Machine-learning estimates, not calculations

## VRh3(111)/lead iodide (0001) [4H polytype] interface
surrogate r2SCAN+rVV10 results
remark: this method failed a lab check: work of separation
interfacial work of separation: 0.72 J m-2

## niobium-germanium(111)/titanium monosilicide (001) interface
surrogate r2SCAN+rVV10 results
interfacial work of separation: 3.84 J m-2

## tetraindium tritelluride (010)/InGaSb2(100) [zincblende (110)] interface
surrogate r2SCAN+rVV10 results
interfacial work of separation: 0.43 J m-2

## V6Si5(011)/LaRu2(110) interface
surrogate r2SCAN+rVV10 results
interfacial work of separation: 4.23 J m-2

## R-3 CaSnF6(01-12) on I41/amd ScVO4(100)
surrogate r2SCAN+rVV10 results
interfacial work of separation: 0.96 J m-2

## vanadium phosphide (10-10)/yttrium tetraboride (001) interface
surrogate r2SCAN+rVV10 results
interfacial work of separation: 2.37 J m-2

## Pt6Si5(001)/palladium(II) selenide (100) interface
surrogate r2SCAN+rVV10 results
remark: this method failed a lab check: work of separation
interfacial work of separation: 2.02 J m-2

## ThNi2(10-11)/ruthenium dioxide (100) interface
surrogate r2SCAN+rVV10 results
interfacial work of separation: 3.75 J m-2

## Hf3AlN(010)/trigonal lanthanum oxide (0001) interface
surrogate r2SCAN+rVV10 results
remark: this method failed a lab check: work of separation
interfacial work of separation: 2.04 J m-2

## indium(001)/triiron aluminide (100) interface
surrogate r2SCAN+rVV10 results
interfacial work of separation: 2.34 J m-2

## cobalt digermanide (110)/cobalt distannide (110) interface
surrogate r2SCAN+rVV10 results
interfacial work of separation: 2.3 J m-2

## FeAl3Si2(001)/platinum silicide (100) interface
surrogate r2SCAN+rVV10 results
interfacial work of separation: 3.29 J m-2

## aluminum(111)/CaMg2As2(10-11) interface
surrogate r2SCAN+rVV10 results
remark: this method failed a lab check: work of separation
interfacial work of separation: 0.71 J m-2

## I4/mcm Mo5Ge3(101) on I4/mcm Nb5Si3(101)
surrogate r2SCAN+rVV10 results
interfacial work of separation: 5.21 J m-2

## aluminum(110)/copper(I) sulfide (101) interface
surrogate r2SCAN+rVV10 results
remark: this method failed a lab check: work of separation
interfacial work of separation: 1.43 J m-2

## V2B3(010)/silver gallium selenide (101) interface
surrogate r2SCAN+rVV10 results
remark: this method failed a lab check: work of separation
interfacial work of separation: 2.13 J m-2

## magnesium orthogermanate (111)/copper zinc silicon sulfide (110) interface
surrogate r2SCAN+rVV10 results
interfacial work of separation: 1.37 J m-2

## Im-3m V(100) on Pm-3m ThRh3(111)
surrogate r2SCAN+rVV10 results
interfacial work of separation: 4.32 J m-2

## silver metagermanate (001)/tin dioxide (110) interface
surrogate r2SCAN+rVV10 results
interfacial work of separation: 1.78 J m-2

## P63/mmc TlInS2(0001) on C2/c BiO2(111)
surrogate r2SCAN+rVV10 results
interfacial work of separation: 0.49 J m-2

## Ti2AlN(10-10)/LaZn(110) interface
surrogate r2SCAN+rVV10 results
interfacial work of separation: 1.65 J m-2

## BaAg2(112)/potassium oxide (110) interface
surrogate r2SCAN+rVV10 results
remark: this method failed a lab check: work of separation
interfacial work of separation: 0.92 J m-2

## ditantalum nitride (10-10)/platinum tetrafluoride (010) interface
surrogate r2SCAN+rVV10 results
remark: this method failed a lab check: work of separation
interfacial work of separation: 5.72 J m-2

## Fm-3m Fe3Al(100) on P21/c Ca3WO6(001)
surrogate r2SCAN+rVV10 results
remark: this method failed a lab check: work of separation
interfacial work of separation: 2.11 J m-2